compound, symmetry, case, theory, remark, result
Fm-3m ScAs(100) on R-3m Bi2Te3(0001), -, -, ML-r²SCAN+rVV10, this method failed a lab check, work of separation W_sep 0.4 J m⁻²
Sb3Y5, I4/mmm, -, ML-r2SCAN meta-GGA, -, intraband plasma energy at the r2SCAN level 2.8 eV
AlNbO4 (20-1) [C2/m] on Bi2O2Se (101) [I4/mmm], -, -, ML-r²SCAN+rVV10 with HSE06 band edges, -, valence band offset of AlNbO4 with respect to Bi2O2Se -1.6 eV
stannite-type CdCu2GeTe4, -, "neutral tellurium-site vacancy (V_Te), Te-rich conditions", ML-r²SCAN+rVV10, -, formation energy 2.0 eV
AgBi2Rb5, P63/mmc, -, ML-r²SCAN+rVV10, -, bulk modulus B 13 GPa
NbPd3 (001) [I4/mmm] deposited on MgSc2S4 (110) [Fd-3m], -, -, ML-r²SCAN+rVV10 with HSE06 band edges, this method failed a lab check, electron injection barrier 0.3 eV
crystalline ScZr on amorphous HfO2, -, -, ML-r2SCAN meta-GGA, a learned potential made the glass, unrelaxed Wad 4.2 J m⁻²
Os (0001) bonded to Ga-terminated Ti2GaC (0001), -, -, ML-r²SCAN+rVV10, this method failed a lab check, work of separation W_sep 4.3 J m⁻²
Au2(SeO3)2(SeO4), Cmc21, Ho on Au's site, ML-HSE06 hybrid DFT, further charges may be stable; 4f levels left out, acceptor level (0/−) above Ev 2.5 eV
a-Ni0.46Fe0.32B0.22, -, -, ML-r2SCAN meta-GGA, a learned potential made the glass, energy of formation from the elements 0.0 eV per atom
Fm-3m KCl(110) on F-43m CdS(100), -, -, ML-r²SCAN+rVV10, this method failed a lab check, work of separation W_sep 0.5 J m⁻²
Cd2MoO6Ta, P21/c, -, ML-r²SCAN+U, without LO-TO splitting, highest-frequency Γ mode without LO–TO splitting 803 cm-1